Output of a DFT surrogate for known or invented materials (not calculations).

Task: estimate the ML-DFT-r2SCAN result for CaTi$_2$Ba$_4$ (I4/mmm).
Answer: rms electron group velocity at E$_F$ 1.98 ×10⁵ m/s